Task: estimate the ML-r²SCAN+rVV10 with HSE06 band edges result for Tm replacing Mg (Tm_Mg) in magnesium arsenide (space group P-3m1, trigonal) (remark: further charges may be stable; 4f levels left out).
Answer: (+1/0) level relative to the valence band maximum 1.4 eV

Task: estimate the ML-r²SCAN+rVV10 result for amorphous zinc lanthanum oxynitride (Zn0.71La0.29O0.226N0.612) (remark: a learned potential made the glass).
Answer: dens. 5.9 g/cm3

Q: What does ML-DFT (r2SCAN) give for a-Se0.61W0.26Ge0.13 (remark: a learned potential made the glass)?
A: The total dielectric constant (electronic + ionic) is 12.

Task: estimate the ML-r²SCAN with HSE06 band edges result for a ScPd contact on Si(110), with Sc segregated at the interface (remark: this method failed a lab check).
Answer: n-type barrier height 0.3 eV

Task: estimate the ML-r²SCAN+U result for LaMn4Cd6Cu7O22 (space group P21/c, monoclinic) (remark: without LO-TO splitting).
Answer: ω_max(Γ) 658 cm-1

Q: What does ML-DFT (r2SCAN) give for the (3 1 1) facet of PtAl5 (space group F-43m, cubic)?
A: The surface energy γ is 1.1 J m⁻².

Q: What does ML-r²SCAN+rVV10 with HSE06 band edges give for a film of CuAu(101) on LaPO4(010)?
A: The n-type barrier height is 4.0 eV.

Q: What does ML-r²SCAN+rVV10 give for the PdBi2/ML HfS2 contact?
A: The unrelaxed work of adhesion is 0.4 J m⁻².

Task: estimate the ML-RPBE result for the (1 1 0) facet of Mn3Pt5 (space group Cmmm, orthorhombic).
Answer: RPBE adsorption energy of N 0.5 eV

Q: What does ML-r²SCAN+rVV10 give for 2L-AgC2NH2I (remark: this method failed a lab check)?
A: The work of separation is 0.27 J m⁻².

Q: What does ML-DFT (r2SCAN) give for Mg4AlCN5 (space group Pnma)?
A: The modulus of rigidity is 56 GPa.

Q: What does ML-r²SCAN with HSE06 band edges give for a Ra monovacancy (V_Ra) in Ra2GaNbO6 (space group Fm-3m, cubic) (at the chemical potential limit most favorable to the defect) (remark: further charges may be stable)?
A: The defect formation energy E^f for a mid-gap Fermi level is 1.2 eV.